Estimates for ideal, clean interfaces

When orthorhombic Nb$_{2}$B$_{3}$(010) grown on tetragonal V$_{3}$B$_{2}$(100) is calculated with estimated r²SCAN+rVV10, the work of separation W$_{sep}$ is 5.46 J/m². When tetragonal GeO$_{2}$(100) grown on hexagonal SrCuAs(10$\bar{1}$2) is calculated with estimated r²SCAN+rVV10, the work of separation W$_{sep}$ is 1.16 J/m². We ran estimated r²SCAN+rVV10 on P-3m1 CaMg2As2(0001) on R-3m MgAl2Se4(0001) and found that its work of separation W$_{sep}$ is 0.27 J/m². When cubic PaAs(100) grown on monoclinic CuAl(11$\bar{2}$) is calculated with estimated r²SCAN+rVV10, the work of separation W$_{sep}$ is 1.87 J/m². When the YB$_{6}$(111) (calcium hexaboride type)/Na(110) interface is calculated with estimated r²SCAN+rVV10 (remark: this method has passed no lab check, and failed one on pairs that react), the work of separation W$_{sep}$ is 0.86 J/m². When orthorhombic ScSi(010) grown on tetragonal ScVO$_{4}$(110) is calculated with estimated r²SCAN+rVV10 (remark: this method failed a lab check: work of separation), the work of separation W$_{sep}$ is 1.42 J/m². When the SiC(10$\bar{1}$0) (4H structure)/Cu(111) interface is calculated with estimated r²SCAN+rVV10 (remark: this method failed its lab check), the work of separation W$_{sep}$ is 2.86 J/m². We ran estimated r²SCAN+rVV10 on cubic MgAu(100) grown on cubic ZrO$_{2}$(111) (remark: this method failed a lab check: work of separation) and found that its work of separation W$_{sep}$ is 1.44 J/m².